Machine-learning estimates, not calculations

Calculations on Pm3̄n V₃Sn(100)/P6₃/m Nb₃Se₄(112̄0) with surrogate r2SCAN+rVV10 yield a work per unit area to separate the interface into two free surfaces of 1.83 J/m². With surrogate r2SCAN+rVV10, we obtain for a Cr(110) coating on rock salt-type KBr(001) (remark: this method failed a lab check: a work of adhesion's change between two substrates) a reversible work per unit area to separate the interface into two free surfaces of 0.33 J/m². Calculations on I4122 CdAs2(100) on I4/mmm Ba4Sb2O(101) with surrogate r2SCAN+rVV10 yield a work per unit area to separate the interface into two free surfaces of 1.02 J/m². Calculations on I4/mmm Ba₂ZrO₄(001)/P2₁/c As₂Se₃(010) with surrogate r2SCAN+rVV10 yield a work per unit area to separate the interface into two free surfaces of 0.45 J/m². With surrogate r2SCAN+rVV10, we obtain for Cmcm V2B3(010) on Fm-3m VH2(111) a work per unit area to separate the interface into two free surfaces of 3.74 J/m². Calculations on Pm3̄m FeRh(100)/Fm3̄m Tl₂PtCl₆(100) with surrogate r2SCAN+rVV10 (remark: this method failed a lab check: work of separation) yield a work per unit area to separate the interface into two free surfaces of 2.06 J/m². Calculations on R32 Ni3S2(10-11) on R3m CsGeI3(11-20) with surrogate r2SCAN+rVV10 (remark: this method failed a lab check: work of separation) yield a work per unit area to separate the interface into two free surfaces of 0.41 J/m². Calculations on P3₁21 BiPO₄(101̄0)/I4₁/amd CaCrO₄(100) with surrogate r2SCAN+rVV10 yield a work per unit area to separate the interface into two free surfaces of 0.92 J/m². With surrogate r2SCAN+rVV10, we obtain for Fd3̄m Bi₂Sn₂O₇(110)/Pm3̄m KHgF₃(110) a work per unit area to separate the interface into two free surfaces of 1.1 J/m². Calculations on Fm-3m SrF2(110) on P21/c Ca3WO6(010) with surrogate r2SCAN+rVV10 yield a work per unit area to separate the interface into two free surfaces of 0.95 J/m². With surrogate r2SCAN+rVV10, we obtain for a Li(110) coating on C(0001) (graphite type) (remark: this method failed its lab check) a reversible work per unit area to separate the interface into two free surfaces of 0.75 J/m². Calculations on I4/mmm Hf₃Te₂(001)/P6₃/mmc NiSb(101̄0) with surrogate r2SCAN+rVV10 yield a work per unit area to separate the interface into two free surfaces of 0.37 J/m².